Properties predicted by machine learning for real and hypothetical materials (not calculations)

We ran ML-r²SCAN on Zr4SnB2N2 in R3m, rhombohedral and found that its shear modulus is 128 GPa. We ran ML-r²SCAN on the interface between Hf5Si3 and Si(110), with interfacial Hf and found that its interface energy is 0.52 J/m². We ran ML-r²SCAN on amorphous Si81Pb12Fe7 oxynitride with 38% N (remark: a learned potential made the glass) and found that its static dielectric constant is 7.9. We ran ML-r²SCAN on PdSnGe in P3m1 and found that its plasma frequency is 6.69 eV. When Zr3Ti2N6 in R-3m is calculated with ML-r²SCAN, the bulk modulus is 228 GPa. We ran ML-r2SCAN+rVV10 on Pd(111)/monolayer InSe and found that its unrelaxed work of separation is 1.16 J/m². When LaZr2Ru5Si2 in P4/mbm, tetragonal is calculated with ML-r²SCAN, the plasma frequency is 2.56 eV. We ran ML-r²SCAN on ordered Ga3CuTe1.25S2.75 in P-1, triclinic (at a temperature of 300 K) and found that its isotopically pure lattice thermal conductivity is 3.02 W/(m K).